MnGe4Mo5PdRh7 [Immm, orthorhombic] by ML-DFT-PBEsol → estimated electronic band gap 0.00 eV
amorphous In64Sn26Te10 oxide by ML-r²SCAN+rVV10 (remark: a learned potential made the glass) → mass density 6.65 g/cc
Tl(0001) coating on VN(001) by ML-r²SCAN+rVV10 (remark: this method failed a lab check) → work of separation W_sep 0.89 J m-2
Fm-3m Pt(100) on Cmc21 Mg2PN3(100) by ML-r²SCAN+rVV10 (remark: this method failed a lab check) → work of separation W_sep 2.06 J m-2
a-ZrO2/Mg3Ga interface by ML-DFT-r2SCAN (remark: a learned potential made the glass; this method failed a lab check) → gate electrode EWF 3.51 eV
Cu2CdSiTe4(001) deposited on CaCl2(010) by ML-r²SCAN+rVV10 with HSE06 band edges → hole barrier from Cu2CdSiTe4 into CaCl2 3.90 eV
Rh(111)/monolayer SnO contact by ML-r²SCAN+rVV10 with HSE06 band edges (remark: this method failed a lab check) → Schottky barrier to the conduction band 1.81 eV
Ca2AlTaO6 [Fm-3m, cubic], (100) surface, from the bulk band edges by ML-DFT-HSE06 → ionization energy 5.92 eV
SnZn2Br6 [C2/m, monoclinic] by ML-r²SCAN+rVV10 → electron effective mass 0.63 m_0
GdSiGe2Ir2Pt2 [P4/nmm, tetragonal] by ML-DFT-r2SCAN → bulk modulus B 189 GPa
Rb2Se2 [P-62m, hexagonal], neutral vacancy on the Rb sublattice (V(Rb)), Rb-rich by ML-DFT-r2SCAN → defect formation energy 3.34 eV
Mg2SrTa2O8 [C2/c, monoclinic] by ML-DFT-r2SCAN → hole eff. mass 5.8 m_0
SrIn2GeO6 [P21/c, monoclinic], (111) surface, from the bulk band edges by ML-DFT-r2SCAN → ionization energy 6.70 eV
Co(0001) coating on CaO(110) by ML-r²SCAN+rVV10 with HSE06 band edges → Schottky barrier to the conduction band 2.04 eV
Mn4SbTe4 [I-4, tetragonal], (110) surface by ML-DFT-r2SCAN → vacuum work function 5.17 eV
a-Nb0.9Ti0.1O2.45 deposited on 4H-SiC by ML-r²SCAN with hybrid band edges (remark: a learned potential made the glass; this method failed a lab check) → electron barrier from 4H-SiC into Nb0.9Ti0.1O2.45 -0.20 eV
double-layer Au2Te3O10 by ML-r²SCAN+rVV10 (remark: this method failed a lab check) → ideal work of separation 0.583 J m-2
Co12SbAsIr2 [P4/nmm, tetragonal] by ML-DFT-r2SCAN → estimated electronic band gap 0.00 eV
InAs(110)–Rh2Sb interface by ML-r²SCAN with HSE06 band edges (remark: this method failed a lab check) → Schottky barrier to the conduction band -0.37 eV
CdI2·6H2O [C2/m, monoclinic], (20-1) surface by ML-r²SCAN+rVV10 → surface energy 0.23 J m-2
amorphous Fe53B28Ge13Si6 by ML-DFT-r2SCAN (remark: a learned potential made the glass; the modulus is about 15% above a fully relaxed glass's) → E-modulus 170 GPa
BaRh(PO4)2 [C2/m, monoclinic] by ML-DFT-r2SCAN → estimated electronic band gap 0.19 eV
a-GeScTiOxNy (Ge:Sc:Ti = 71:26:3, O:N = 95:5) by ML-DFT-HSE06 (remark: a learned potential made the glass) → estimated Eg (with band tails) 4.34 eV
ErBi2O4Br [P4/mmm, tetragonal], (111) surface by ML-DFT-r2SCAN → surface energy 0.62 J m-2